Values estimated by a neural network for known or invented materials

Calculations on a C dopant on a N site (CN) in cubic Ca2NF (space group Fd-3m, #227) with ML-r²SCAN with HSE06 band edges (remark: further charges may be stable) yield a (+/0) charge transition level above the VBM of 1.12 eV. With ML-DFT (r2SCAN), we obtain for hexagonal Lu8Sc12In13CoAu2 (space group P6_3mc, #186) a plasma energy of 1.38 eV. Calculations on triclinic Fe3Ga3Si2 (10-1) (space group P-1, #2) with ML-DFT (r2SCAN) yield an E_vac − EF of 4.42 eV. Calculations on cubic NaCa4U3O12 (space group Im-3m, #229) with ML-r²SCAN+U yield an estimated electronic band gap of 2.44 eV.